Calculated results with some random noise added

We ran approximate HSE06 on one Li atom in place of a host Al atom immediately neighbouring a single H interstitial in wurtzite AlN and found that its 0/-1 level below the conduction band minimum is 4.5 eV.